Surrogate-model predictions

LaRu2(100) on top of cubic TaN(100) | ML-estimated r²SCAN+rVV10 | work of separation: 2.6 J/m²